Surrogate-model predictions

## α-quartz SiO₂, O-vacancy-assisted migration of O-site P, charge state +3
ML-r²SCAN results
migration barrier: 3.47 eV

## monoclinic HfO₂, (Cd_Hf–Ti_Hf) defect complex
ML-HSE results
remark: shallow levels aren't counted
transition level above valence band (+1/0): 0.37 eV

## AlN, (V_N–Liᵢ) defect complex
ML-HSE results
remark: shallow levels aren't counted
transition level above valence band (+1/0): 3.55 eV

## bromellite (BeO), (Fe_Be–Ga_Be) defect complex
estimated HSE results
remark: shallow levels aren't counted
transition level above valence band (0/-1): 7.06 eV

## β-Si₃N₄ (P6₃/m), (Sn_Si–Ti_Si) defect complex
surrogate HSE results
binding energy (positive if they attract) (Sn_Si(0) + Ti_Si(0) → Sn_Si–Ti_Si(0)): -0.02 eV

## argutite (GeO₂), (La_Ge–Mg_Ge) defect complex
estimated HSE results
binding energy (positive if they attract) (La_Ge(-1) + Mg_Ge(-1) → La_Ge–Mg_Ge(-2)): 0.36 eV

## Si, (Pd_Si–Cuᵢ) defect complex
ML-predicted HSE results
remark: shallow levels aren't counted
transition level above valence band (0/-1): 0.85 eV

## cubic Sc2O3 (Ia-3), Cd on Sc's site next to N on O's site
ML-predicted HSE results
binding energy (positive if they attract) (Cd_Sc(-1) + N_O(0) → Cd_Sc–N_O(-1)): 0.27 eV

## alpha-Al₂O₃ (R3̄c), (Br_O–Sn_Al) defect complex
ML-predicted HSE results
remark: shallow levels aren't counted
transition level below conduction band (+2/0): 3.01 eV

## 4H-SiC (P63mc), In on C's site next to a vacancy of Si
ML-HSE results
binding energy (positive if they attract) (In_C(+1) + v_Si(0) → In_C–v_Si(+1)): 5.12 eV

## hexagonal BN, (La_B–Oᵢ) defect complex
ML-estimated HSE results
remark: shallow levels aren't counted
transition level above valence band (+2/+1): 0.45 eV

## monoclinic ZrO₂, O-vacancy-assisted migration of O-site C, charge state -2
ML-HSE results
migration barrier: 3.02 eV